Machine-learning estimates, not calculations

Q: What does ML-estimated r2SCAN+rVV10 give for Pm-3m HoHg(100) on R-3c Al2O3(11-23) (remark: this method failed a lab check: work of separation)?
A: The work of separation per unit area is 2.57 J m-2.

Q: What does ML-estimated r2SCAN+rVV10 give for orthorhombic VB(010)/cubic CrN(100) (remark: this method failed a lab check: work of separation)?
A: The work of separation per unit area is 4.62 J m-2.